# Learned estimates of DFT results for known or invented materials (not simulated directly)

[ML-r2SCAN with HSE06's shift] amorphous Si0.36Mg0.33B0.19P0.12O1.635 (remark: a learned potential made the glass; this method failed a lab check): estimated Tauc-plot optical bandgap = 6.72 eV
[ML-r2SCAN+rVV10] Ca4LaPHICl6 in P21/c: effective mass of electrons = 3.9 mₑ
[ML-r2SCAN+rVV10] ScKOS in R3m: effective mass of electrons = 0.92 mₑ
[ML-r2SCAN meta-GGA] InTi6Zr3C5 in P4/mmm: ΔEf = -0.80 eV per atom
[ML-r2SCAN meta-GGA] Cs4GeSi3 in P-43n: hole effective mass = 5.4 mₑ
[ML-HSE06 hybrid DFT] BaSe in F-43m, interstitial Li (remark: further charges may be stable): charge-state transition level (+1/0) referenced to the VBM = 3.27 eV
[ML-r2SCAN meta-GGA] NbCa2SbO7 in P-1: shear modulus = 84 GPa
[ML-r2SCAN with HSE06's shift] amorphous Ti0.42Sb0.16Te0.42 (remark: a learned potential made the glass; this method failed a lab check): estimated Tauc-plot optical bandgap = 1.51 eV